At the ML-r²SCAN+rVV10 level, Tl₄P₃ (space group R3̄m, rhombohedral) shows a predicted band gap of 0.00 eV.

At the ML-r²SCAN level, Ta solute in Al at 800 K shows a free energy of segregation to grain boundaries of -0.31 eV.